Output of a DFT surrogate for possibly hypothetical materials.

With ML-r2SCAN+rVV10 with HSE06 band edges, we obtain for the Sn_Cd defect in monoclinic Ag₂CdSnSe₄ (Pc, #7) (in the growth limit that most favours this defect) (remark: further charges may be stable) a defect formation energy with EF halfway between the VBM and CBM of 0.69 eV.

Calculations on the N_Te defect in orthorhombic KNaTe (Pnma, #62) (in the growth limit that most favours this defect) with ML-r2SCAN+rVV10 with HSE06 band edges (remark: further charges may be stable) yield a defect formation energy with EF halfway between the VBM and CBM of 2.85 eV.

Calculations on Co on In's site in K3In2As3 (P21/m) (in the growth that favours it most) with ML-r2SCAN+rVV10 with HSE06 band edges (remark: further charges may be stable) yield a defect formation energy with EF halfway between the VBM and CBM of 0.85 eV.

With ML-r2SCAN+rVV10 with HSE06 band edges, we obtain for the Ir_Se defect in cubic Cd₄TeSe₃ (P-43m, #215) (in the growth limit that most favours this defect) (remark: further charges may be stable) a defect formation energy with EF halfway between the VBM and CBM of 2.77 eV.